Neural-network predictions for known or invented materials.

crystal  functional  VBO (CuGaO2 − Si) [eV]
rhombohedral copper gallium oxide (01-12)/cubic silicon(110), coincidence cell 2  ML-r2SCAN+rVV10 with HSE06 band edges  -1.07